These calculated values have been blurred a little, so none is exact.

For Si0.5Ge0.5 on (001) Si with Sb substitution for either Ge or Si at the interface (1.69×10¹⁴ per cm²) (remark: the alloy is an ordered stand-in), approximate r²SCAN gives the energy change on moving the solute from the main interface site to a substitutional site in the 6th Si atomic layer as 0.01 eV.
With exchange and correlation described by approximate r²SCAN, the energy of an interstitial in bulk Si relative to the main interface site for Br as an interstitial at the interface of Si0.75Ge0.25 on Si(001) (1.69×10¹⁴ per cm²) (remark: the alloy is an ordered stand-in) is about 0.19 eV.
The approximate r²SCAN prediction for the relative energy when substituting for Si in the first Si atomic layer (main interface site = 0) of P_Ge or P_Si at the Ge/Si(001) interface (1.69×10¹⁴ per cm²) is about 0.09 eV.
Using approximate r²SCAN, we find that the energy on the Ge site in the first atomic layer of Si0.5Ge0.5 relative to the main interface site for tellurium replacing germanium or silicon at the interface of Si0.5Ge0.5 grown on (001)-oriented germanium (1.55×10¹⁴ per cm²) (remark: the alloy is an ordered stand-in) is about 0.00 eV.
The dopant energy on the Ge lattice site in the second Ge atomic layer from the interface, relative to the primary interface site that approximate r²SCAN assigns to Sb_Ge at the GaAs/Ge(110) heterointerface (1.46×10¹⁴ per cm²) is about 0.11 eV.
The energy on the substitutional site in the interior of Ge relative to the main interface site that approximate HSE06 assigns to Tl in place of Ge or Si at the interface of Ge on Si(001) (1.69×10¹⁴ per cm²) is about -0.08 eV.
For Si0.5Ge0.5 on (110) Si with C substitution for either Ge or Si at the interface (1.19×10¹⁴ per cm²) (remark: the alloy is an ordered stand-in), the approximate r²SCAN energy on the substitutional site in the interior of Si relative to the main interface site is 0.1 eV.
For Se in place of Ge or Si at the interface of Si0.5Ge0.5 on Si(110) (1.19×10¹⁴ per cm²) (remark: the alloy is an ordered stand-in), we find the approximate r²SCAN dopant energy on the Si lattice site in the second Si atomic layer from the interface, relative to the primary interface site to be 0.03 eV.
Result for Tl_Ge or Tl_Si at the Ge/Si(110) interface (1.59×10¹⁴ per cm²), approximate HSE06 level, dopant energy on the Ge lattice site in the second Ge atomic layer from the interface, relative to the primary interface site: 0.00 eV.
Density functional theory with approximate r²SCAN puts the relative energy (Al site in bulk-like Al0.25Ga0.75N vs. main interface site) for Sc in place of Al or Ga at the interface of Al0.25Ga0.75N on GaN(0001) (2.85×10¹⁴ per cm²) at about 0.0 eV.
For the relative energy when substituting for Si in the first Si atomic layer (main interface site = 0) of Mg in place of Ge or Si at the interface of Ge on Si(110) (1.59×10¹⁴ per cm²), approximate r²SCAN yields 0.6 eV.
The approximate r²SCAN result for the energy on the substitutional site in the interior of Ge relative to the main interface site of S_Ge at the GaAs/Ge(110) heterointerface (1.46×10¹⁴ per cm²) (remark: another sort of site lies lower) is about 0.45 eV.
For the relative energy (P site in bulk-like In0.5Al0.5P vs. main interface site) of As incorporated on the P sublattice at the In0.5Al0.5P-on-In0.5Ga0.5P(001) interface (1.55×10¹⁴ per cm²), approximate HSE06 yields 0.02 eV.
Approximate HSE06 | Bi incorporated on the P sublattice at the In0.5Al0.5P-on-In0.5Ga0.5P(001) interface (1.55×10¹⁴ per cm²) | relative energy (P site in bulk-like In0.5Al0.5P vs. main interface site) | about 0.19 eV
For As incorporated on the N sublattice at the In0.25Ga0.75N-on-GaN(0001) interface (2.85×10¹⁴ per cm²), the impurity energy on the N sublattice in the fourth atomic plane of GaN, referenced to the principal interfacial site expected from approximate r²SCAN is about 0.43 eV.
If approximate r²SCAN is used for Cu_i at the Ge/Si(111) heterointerface (1.95×10¹⁴ per cm²) (remark: another sort of site lies lower), the resulting energy of an interstitial in bulk Ge relative to the main interface site is 0.55 eV.
